Compound	Symmetry	System	Functional	Remark	Result
SbO(SO4)F	P2_1/c	Al_{S} defect	ML-r2SCAN+rVV10 with HSE06 band edges	further charges may be stable	(+/0) CTL above the VBM 0.98 eV
KMgPO4·H2O	Pc	-	ML-r2SCAN	-	average linear thermal expansion coefficient at 300 K 16.9 ×10⁻⁶ K⁻¹
Pd(111) coating on Pd2Si(10−11)	-	-	ML-r2SCAN+rVV10	this method failed a lab check	reversible work per unit area to separate the interface into two free surfaces 3.25 J/m^2
Li15Mn5V2Pd3O30	C2	-	ML-r2SCAN	-	hole effective mass 11.8 m0